| Formula | Theory | Remark | Separation work [J/m^2] |
|---|---|---|---|
| Ag(001) deposited on Sn-terminated Zr$_{2}$SnC(0001) | ML-r²SCAN+rVV10 | this method failed a lab check | 2.07 |
| Na(110) deposited on MgGa$_{2}$O$_{4}$(001) | ML-r²SCAN+rVV10 | this method failed a lab check | 0.62 |
| Ag(001) deposited on TaC(001) | ML-r²SCAN+rVV10 | this method failed a lab check | 1.67 |
| Li(110) deposited on Ta-terminated Ta$_{2}$N(10−11) | ML-r²SCAN+rVV10 | this method failed a lab check | 2.49 |
| CuAu(101) on Ta2O5(110) (B-type pentoxide structure) | ML-r²SCAN+rVV10 | this method failed a lab check | 0.88 |
| Cr(110) deposited on V$_{2}$C(111) | ML-r²SCAN+rVV10 | this method failed a lab check | 3.79 |
| CuPd(110) deposited on NiSi(210) | ML-r²SCAN+rVV10 | this method failed a lab check | 3.48 |
| Ni(111) on LiGaO2(100) (β-NaFeO2 structure) | ML-r²SCAN+rVV10 | this method failed a lab check | 1.98 |
| Ag(111) on YTaO4(010) (M′-fergusonite structure) | ML-r²SCAN+rVV10 | this method failed a lab check | 0.52 |
| NiAl(110) deposited on PtSi(111) | ML-r²SCAN+rVV10 | this method failed a lab check | 2.68 |
| Ni(001) deposited on IrO$_{2}$(101) | ML-r²SCAN+rVV10 | this method failed a lab check | 3.37 |
| Pd(001) deposited on LiF(110) | ML-r²SCAN+rVV10 | this method failed a lab check | 0.66 |
| NiAl(110) deposited on B-terminated HfB$_{2}$(0001) | ML-r²SCAN+rVV10 | this method failed a lab check | 4.06 |
| Ru(0001) deposited on Sn-terminated Zr$_{2}$SnC(0001) | ML-r²SCAN+rVV10 | this method failed a lab check | 3.65 |
| RuAl(110) on LiTaO3(10−10) (lithium niobate structure) | ML-r²SCAN+rVV10 | this method failed a lab check | 1.33 |
| Li(110) deposited on ZrN(110) | ML-r²SCAN+rVV10 | this method failed a lab check | 2.48 |
| NiAl(110) deposited on Ta$_{2}$O$_{5}$(100) | ML-r²SCAN+rVV10 | this method failed a lab check | 0.85 |
| Sr(001) deposited on corundum-structured Ga$_{2}$O$_{3}$(11−20) | ML-r²SCAN+rVV10 | this method failed a lab check | 2.05 |
| CuZn(110) on NaCl(110) (rock salt structure) | ML-r²SCAN+rVV10 | this method failed a lab check | 0.42 |
| Ni(111) deposited on PdCoO$_{2}$(01−11) | ML-r²SCAN+rVV10 | this method failed a lab check | 2.71 |
| Bi(0001) deposited on MoSi-terminated Mo$_{3}$Si(001) | ML-r²SCAN+rVV10 | this method failed a lab check | 1.58 |
| CuAu(101) deposited on La-terminated La$_{2}$SiO$_{5}$(010) | ML-r²SCAN+rVV10 | this method failed a lab check | 0.84 |
| Ta(110) on Sn-ended Zr2SnC(0001) (211 MAX structure) | ML-r²SCAN+rVV10 | this method failed a lab check | 3.55 |
| Cu(001) deposited on NiGe(011) | ML-r²SCAN+rVV10 | this method failed a lab check | 2.58 |